| crystal | space group | system | functional | remark | result |
|---|---|---|---|---|---|
| orthorhombic La6Pd2Al | Immm, #71 | - | ML-DFT (r2SCAN) | - | bulk modulus 43 GPa |
| Ag5Au2Fe2 | C2/m | - | ML-DFT (r2SCAN) | - | plasma frequency 5.1 eV |
| Nb4SnN3 | P63/mmc | - | ML-hybrid DFT (HSE06) | - | predicted band gap 0.0 eV |
| amorphous C77B14Al9 oxide | - | - | ML-DFT (r2SCAN) | a learned potential made the glass | static dielectric constant 4.4 |
| monolayer PdSe2 on Au(100) | - | - | ML-r2SCAN+rVV10 | - | unrelaxed work of separation 1.0 J/m² |
| (201) monoclinic Lu2I5Cl surface | C2, #5 | - | ML-r2SCAN+rVV10 | - | surface energy 0.2 J/m2 |
| HfO2-Ga2O3 glass (molar ratio 90.1:9.9) | - | - | ML-DFT (r2SCAN) | a learned potential made the glass | static dielectric constant 18 |
| aluminum antimonide/In0.1875Al0.8125As0.6875Sb0.3125 heterostructure on a (110) GaSb substrate | - | - | ML-HSE06 + spin-orbit coupling | this method failed a lab check | electron barrier from the first layer into the second -0.5 eV |
| tetragonal silver zinc tin sulfide (Ag2ZnSnS4) | I-42m, #121 | - | ML-DFT (r2SCAN) | without LO-TO splitting | top optical phonon 345 cm-1 |
| orthorhombic MnRuIr4 | Pmmm, #47 | - | ML-DFT (r2SCAN) | - | plasma frequency 4.9 eV |
| monoclinic Fe(VO)2(PO4)2 | P21/c, #14 | - | ML-r2SCAN+U | - | mean electron mass 10 m_e |
| orthorhombic Ba3BiP | Pnma, #62 | Ba_Bi–Bi_Ba double antisite, charge: 0 | ML-DFT (r2SCAN) | - | energy to exchange two nearby atoms 4.4 eV |
| monoclinic YBiO4 | P2/c, #13 | carbon atom occupying an oxygen lattice site (CO) | ML-hybrid DFT (HSE06) | further charges may be stable | transition level above valence band (0/-1) 2.3 eV |
| Lu9In2GaN12 | P-4 | - | ML-DFT (r2SCAN) | - | shear modulus 105 GPa |
| rhombohedral Sr2Hf4O9F2 | R-3, #148 | - | ML-DFT (r2SCAN) | - | electronic permittivity 3.8 |
| triclinic CsSbTe2 | P-1, #2 | antimony-on-tellurium antisite defect (SbTe) | ML-hybrid DFT (HSE06) | further charges may be stable | transition level above valence band (+1/0) 0.5 eV |